Surrogate-model predictions

monoclinic HfO2 [P21/c], complex of Fe in place of one Hf atom and substitutional In on the Hf sublattice / estimated HSE06 / charge-neutral pair binding energy: 0.58 eV
4H-SiC, Bi on Si's site next to F on C's site / ML-estimated HSE06 / binding energy (positive if they attract) (Fermi level at mid-gap): 1.33 eV